Machine-learning estimates for materials that may not exist (not calculations).

CoCuAgF6 [No. 15] by ML-r²SCAN (remark: without LO-TO splitting) => highest-frequency Γ mode without LO–TO splitting 512 cm⁻¹
schafarzikite-type ZnSb2O4 by ML-HSE06 (remark: without LO-TO splitting) => highest-frequency Γ mode without LO–TO splitting 758 cm⁻¹
ZnCaO2 [No. 33] by ML-r²SCAN (remark: without LO-TO splitting) => highest-frequency Γ mode without LO–TO splitting 563 cm⁻¹
Ga2LaP2 [No. 166] by ML-r²SCAN (remark: without LO-TO splitting) => highest-frequency Γ mode without LO–TO splitting 309 cm⁻¹
Mo3Ir2O12 [No. 167] by ML-r²SCAN (remark: without LO-TO splitting) => highest-frequency Γ mode without LO–TO splitting 964 cm⁻¹
TeMoSeO6 [No. 14] by ML-r2SCANh (remark: without LO-TO splitting) => highest-frequency Γ mode without LO–TO splitting 978 cm⁻¹
Tl3Be3ScSi6B2O21 [No. 164] by ML-r2SCAN0 (remark: without LO-TO splitting) => highest-frequency Γ mode without LO–TO splitting 1323 cm⁻¹
Zn3Cs2Ge2O8 [No. 146] by ML-r²SCAN (remark: without LO-TO splitting) => highest-frequency Γ mode without LO–TO splitting 814 cm⁻¹
MgCaBaTeO6 [No. 15] by ML-r²SCAN (remark: without LO-TO splitting) => highest-frequency Γ mode without LO–TO splitting 760 cm⁻¹
Mo3Zn2O8 [No. 186] by ML-HSE06 (remark: without LO-TO splitting) => highest-frequency Γ mode without LO–TO splitting 850 cm⁻¹
C13H22N2O [No. 2] by ML-r2SCAN+rVV10 (remark: without LO-TO splitting) => highest-frequency Γ mode without LO–TO splitting 3236 cm⁻¹
Sr2W3O10 [C2/m] by ML-r2SCAN+U (remark: without LO-TO splitting) => highest-frequency Γ mode without LO–TO splitting 892 cm⁻¹